Estimated by a model fitted to DFT

## α-quartz SiO2 (P3221), Ga on Si's site next to Sn on Si's site
ML-estimated HSE06 results
remark: shallow levels aren't counted
(-1/-2) double acceptor level above the valence band: 7.29 eV

## Cu2O (Pn-3m), F on O's site next to Zr on Cu's site
ML-predicted HSE06 results
remark: shallow levels aren't counted
(+2/+1) double donor level above the valence band: 0.2 eV

## HfZrO4 (Pc), Ge on Hf's site next to S on O's site, an ordered alloy
estimated HSE06 results
remark: shallow levels aren't counted
(+2/0) transition level above the valence band: 2.13 eV

## monoclinic HfO2, substitutional C on the O site neighboring substitutional Mo on the Hf site
ML-estimated HSE06 results
remark: shallow levels aren't counted
(-2/-3) triple acceptor level above the valence band: 5.41 eV

## wurtzite AlN (P63mc), substitutional Se on the N site neighboring substitutional Zn on the Al site
ML-predicted HSE06 results
remark: shallow levels aren't counted
(+2/0) transition level above the valence band: 0.78 eV

## hexagonal GaN, substitutional P on the N site neighboring O in an interstitial position
estimated HSE06 results
remark: shallow levels aren't counted
(+2/0) transition level above the valence band: 0.98 eV

## rutile GeO2 (P42/mnm), S on O's site next to interstitial F
surrogate HSE06 results
remark: shallow levels aren't counted
(+5/+3) transition level above the valence band: 0.34 eV

## CuAu-I ordered In0.5Ga0.5As, substitutional Na on the In site neighboring substitutional Si on the Ga site, alloy in an ordered configuration
ML-estimated HSE06 results
remark: shallow levels aren't counted
(0/-1) acceptor level above the valence band: 0.01 eV

## 4H-SiC (P63mc), Mg on Si's site next to Sn on Si's site
ML-HSE06 results
remark: shallow levels aren't counted
(0/-1) acceptor level above the valence band: 0.71 eV

## cubic Y2O3 (Ia-3), substitutional Li on the Y site neighboring substitutional Li on the Y site
surrogate HSE06 results
remark: shallow levels aren't counted
(+1/0) donor level above the valence band: 0.51 eV

## Si-I, substitutional F atom neighboring H in an interstitial position
surrogate HSE06 results
remark: shallow levels aren't counted
(+1/0) donor level above the valence band: 0.64 eV

## theta-Al2O3, substitutional Nb on the Al site neighboring substitutional Si on the Al site
surrogate HSE06 results
remark: shallow levels aren't counted
(+1/0) donor level above the valence band: 5.6 eV